Crystal & Symmetry & Case & Theory & Remark & Result \\
\hline
orthorhombic WMoMn$_{2}$ & Pmm2 & - & ML-DFT-r2SCAN & - & transverse sound speed 2.86 km/s \\
rhombohedral LiIrF$_{6}$ & R$\bar{3}$ & - & ML-DFT-r2SCAN & - & vibrational free energy (200 K) 40.5 meV/atom \\
orthorhombic Ca$_{7}$Yb$_{2}$Ta$_{3}$Ti$_{2}$Cu$_{3}$ & Cmce & - & ML-DFT-r2SCAN & - & width of hyperbolic range 0.000 eV \\
monoclinic Zn$_{3}$Se$_{2}$S & Cc & $\mathrm{N_{Se}}$ defect, Δμ at the growth limit of lowest defect ΔH$_{f}$ & ML-r²SCAN+rVV10 with HSE06 band edges & further charges may be stable & formation energy with Fermi level at valence band top (charge +2) 3.39 eV \\